orthorhombic NaBaB3O6 (C222_1) | ML-r²SCANh (remark: without LO-TO splitting) | ω_max(Γ): 1518 1/cm
RbAlAg (P-3m1), (11-20) surface | ML-LDA | vacuum work function: 3.01 eV
rhombohedral LaNb2Ga3Te6 (R-3m) | ML-r2SCAN | ΔH_f: -0.59 eV/atom
Au8Ir47W45 amorphous alloy | ML-r2SCAN (remark: a learned potential made the glass) | formation energy E_f: 0.10 eV/atom
triclinic LaAgOS (lanthanum silver oxysulfide) (P1) | ML-HSE06 | estimated electronic band gap: 2.45 eV
Ge9TeS2 (R-3m) | ML-r²SCAN+rVV10 | ΔH_f: -0.05 eV/atom
amorphous Zn51Si20Mg16Sb13 oxide | ML-r²SCAN+rVV10 (remark: a learned potential made the glass) | density ρ: 4.66 g/cm3
YPt3 deposited on diamond(111) | ML-r²SCAN with HSE06 band edges (remark: this method failed a lab check) | electron injection barrier: 4.17 eV
a-Ge45Si55 | ML-r²SCAN+D3 (remark: a learned potential made the glass) | energy of formation: -0.38 eV/atom
triclinic N10H17Cl5ORuS2 (P-1) | ML-r²SCAN+rVV10 | average electron effective mass: 6.2 m_0
orthorhombic Cs3Mg3TaPd9O22 (Pnma) | ML-r2SCAN | effective hole mass: 5.6 m_0
orthorhombic Na2HfS3 (Fddd) | ML-r²SCAN+rVV10 | average electron effective mass: 0.76 m_0
hexagonal PF3 (phosphorus(III) fluoride) (P6_3mc) | ML-r2SCAN | B_0: 8.0 GPa
BaCu3SbO5 (Immm) | ML-r²SCAN, averaged at 300 K, over all directions | mean hole effective mass m_h*: 2.32 m_0
R-3c Al2O3(01-12) contacted by Fd-3m LaRh2(110) | ML-r²SCAN+rVV10 with HSE06 band edges (remark: this method failed a lab check) | electron injection barrier: 3.79 eV
Zn(0001)–MoS2 monolayer interface | ML-r²SCAN+rVV10 with HSE06 band edges (remark: this method failed a lab check) | electron injection barrier: 0.37 eV